Rough figures, taken from calculations and perturbed at random.

For Va_N-mediated As_N diffusion in wurtzite gallium nitride (P63mc, singly positive), we find the approximate r²SCAN migration energy (Em) for three-dimensional transport to be 4.02 eV.
With approximate r²SCAN, the Ea for diffusion for Va_W-mediated Cr_W diffusion in bcc tungsten (Im-3m) (remark: The final single points moved r2SCAN's barrier by +0.25 eV, so it depends on the k-points, or on which electronic state a run finds) is 5.8 eV.
The approximate r²SCAN result for the lowest energy found relative to the nearest-neighbour configuration for defects 5.45 Å apart in charge state -2 of Al on Si's site next to Al on Si's site in diamond cubic Si (Fd-3m) is about -0.7 eV.
With the approximate LDA (Quantum ESPRESSO, on a learned potential's structure, mesh ang: 48) functional, the average segregation energy per defect for a Σ3(111) grain boundary in Rh with H in hole 1 works out to -0.27 eV.
The predicted metastable (-/2-) thermodynamic transition level above the valence band edge for a fluorine–oxygen defect pair (F_O–O_i) in ferroelectric orthorhombic hafnium oxide (remark: F_O–O_i(-1) has rearranged away from the named sites), using approximate HSE06, is about 6.01 eV.
Q: What is the approximate HSE06 metastable donor ionization energy (+/0) for a hydrogen–hydrogen defect pair (H_i–H_i) in theta-alumina? A: about 4.65 eV.
